Surrogate-model predictions

## Ba₅Nb₄O₁₅ (0001) covered by CuS (0001)
surrogate r2SCAN+rVV10 results
remark: this method failed a lab check: work of separation
work of separation: 0.6 J/m²

## I41md NbP(001) on P42/mnm MgF2(101)
surrogate r2SCAN+rVV10 results
remark: this method failed a lab check: work of separation
work of separation: 1 J/m²

## CuBr (110) covered by tetragonal MoO₂ (101)
surrogate r2SCAN+rVV10 results
remark: this method failed a lab check: work of separation
work of separation: 0.5 J/m²

## Mg₂NF (001) covered by Cu₃Au (100)
surrogate r2SCAN+rVV10 results
remark: this method failed a lab check: work of separation
work of separation: 1.5 J/m²

## ZrAl₃ (101) covered by Ta₃AlC₂ (0001)
surrogate r2SCAN+rVV10 results
work of separation: 4.2 J/m²

## Ga₂Te₅ (121) covered by V (110)
surrogate r2SCAN+rVV10 results
remark: this method failed a lab check: work of separation
work of separation: 3.2 J/m²

## SiS₂ (100) covered by Ta₂N (112̄1̄)
surrogate r2SCAN+rVV10 results
remark: this method failed a lab check: work of separation
work of separation: 0.9 J/m²

## VH₂ (111) covered by TaO₂ (100)
surrogate r2SCAN+rVV10 results
work of separation: 1.8 J/m²

## P4/mmm CuAu(110) on Cmcm SrSn(001)
surrogate r2SCAN+rVV10 results
work of separation: 1.8 J/m²

## Cs₂S (100) covered by hexagonal YSi₂ (101̄1)
surrogate r2SCAN+rVV10 results
remark: this method failed a lab check: work of separation
work of separation: 0.4 J/m²

## Ir(111) on Li2O(111) (antifluorite structure)
surrogate r2SCAN+rVV10 results
remark: this method failed a lab check: a work of adhesion's change between two substrates
work of separation: 0.8 J/m²

## P4/nmm ZrSiSe(001) on Fd-3m C(111)
surrogate r2SCAN+rVV10 results
remark: this method failed a lab check: work of separation
work of separation: 1.7 J/m²

## Ar (110) covered by ThSe (100)
surrogate r2SCAN+rVV10 results
remark: this method failed a lab check: work of separation
work of separation: 0.1 J/m²

## Ti₂InN (0001) covered by NiMnSb (111)
surrogate r2SCAN+rVV10 results
work of separation: 3.6 J/m²

## CaTiSiO₅ (100) covered by Be (101̄0)
surrogate r2SCAN+rVV10 results
remark: this method failed a lab check: work of separation
work of separation: 1.3 J/m²

## RbErO₂ (0001) covered by LaZn₅ (112̄1)
surrogate r2SCAN+rVV10 results
remark: this method failed a lab check: work of separation
work of separation: 0.4 J/m²

## Si (100) covered by Au (110)
surrogate r2SCAN+rVV10 results
remark: this method failed a lab check: work of separation
work of separation: 2.4 J/m²

## NbB (111) with a Co (0001) overlayer
surrogate r2SCAN+rVV10 results
remark: this method has passed no lab check, and failed one on pairs that react
work of separation: 4.5 J/m²

## Cu₃Sn (021) covered by Bi₄Se₃ (0001)
surrogate r2SCAN+rVV10 results
work of separation: 0.7 J/m²

## Ti₃AlC₂ (0001) covered by La₁₀Si₈O₃ (101̄0)
surrogate r2SCAN+rVV10 results
work of separation: 2.7 J/m²

## cubic LaAlO₃ (110) covered by YGa₂ (101̄1)
surrogate r2SCAN+rVV10 results
remark: this method failed a lab check: work of separation
work of separation: 1.7 J/m²

## VIr₃ (100) covered by SrPd₂ (100)
surrogate r2SCAN+rVV10 results
work of separation: 3.9 J/m²

## Bi₂O₃ (010) with a Ru (0001) overlayer
surrogate r2SCAN+rVV10 results
remark: this method failed a lab check: a work of adhesion's change between two substrates
work of separation: 1.2 J/m²

## Pm-3m YAg(110) on Fm-3m DyH2(110)
surrogate r2SCAN+rVV10 results
work of separation: 1.8 J/m²

## BaSnO₃ (100) covered by ZnAl₂Te₄ (100)
surrogate r2SCAN+rVV10 results
work of separation: 0.4 J/m²

## P3121 BaZnO2(01-12) on Fm-3m RbH(100)
surrogate r2SCAN+rVV10 results
work of separation: 0.7 J/m²

## cubic GaN (110) covered by Pd₂Ge (112̄1)
surrogate r2SCAN+rVV10 results
remark: this method failed a lab check: work of separation
work of separation: 1.9 J/m²

## R-3m RbSmS2(10-11) on I-42d AgAlS2(110)
surrogate r2SCAN+rVV10 results
work of separation: 0.6 J/m²

## MnTiO₃ (0001) covered by Ta₅N₆ (0001)
surrogate r2SCAN+rVV10 results
remark: this method failed a lab check: work of separation
work of separation: 3.5 J/m²

## AlTi₄N₃ (0001) covered by NdB₆ (111)
surrogate r2SCAN+rVV10 results
work of separation: 3.9 J/m²

## wurtzite CuI (112̄0) covered by TaSb₂ (201̄)
surrogate r2SCAN+rVV10 results
remark: this method failed a lab check: work of separation
work of separation: 0.4 J/m²

## SiGe (110) covered by TiAl₃ (112)
surrogate r2SCAN+rVV10 results
remark: this method failed a lab check: work of separation
work of separation: 2.4 J/m²